* F₂₉Ga₂Ge₁₁K₂ (space group No. 160): ML-HSE06, on the structure from r²SCAN+U high-frequency dielectric constant 2.5
* B₆O₁₂U (space group No. 7): ML-r2SCAN r2SCAN high-frequency relative permittivity 2.8
* AlSiSe (space group I4122): ML-r²SCAN and r²SCAN+rVV10 high-frequency dielectric constant 7.3
* Ag₂Ce₆O₃S₂₁W₆ (space group No. 160): ML-r2SCAN r2SCAN high-frequency relative permittivity 10
* CdAs2O6 (space group P-31m): ML-r2SCAN high-frequency dielectric constant 3.7
* BaGaInS4 (space group P4/nbm): ML-r²SCAN and r²SCAN+rVV10 high-frequency dielectric constant 4.8
* SnSiS4 (space group I-4): ML-HSE06 high-frequency dielectric constant 5.0
* Cl₂FeH₁₂O₄P₄ (space group No. 14): ML-HSE06 high-frequency dielectric constant 2.6